Machine-learning estimates, not calculations

Within estimated r2SCAN, Bi atom at an interstitial site in the 0 charge state in HfO2 (Pca21) (polar orthorhombic) is found to have a migration barrier of 1.34 eV. S on Si's site next to W on Si's site in 4H-SiC was studied in surrogate HSE06, where its binding energy with pair and constituents neutral equals 0.8 eV.